Calculated results with some random noise added

With approximate HSE06, we obtain for Pt on Si's site next to Sn on Si's site in diamond cubic Si (Fd-3m) a binding energy (energy cost of separating the pair) for (Pt$_{\mathrm{Si}}$-Sn$_{\mathrm{Si}}$) (q = 0) formed from Pt$_{\mathrm{Si}}$ (q = 0) + Sn$_{\mathrm{Si}}$ (q = 0) of 0.5 eV.

Calculations on La replacing Zr neighboring La replacing Zr (La$_{\mathrm{Zr}}$–La$_{\mathrm{Zr}}$) in HfZrO$_4$ (Pc) (an ordered alloy) with approximate HSE06 (remark: La_Zr–La_Zr(0) has rearranged away from the named sites; the host may rearrange around La_Zr–La_Zr(0)) yield a binding energy (energy cost of separating the pair) for neutral defects of 0.4 eV.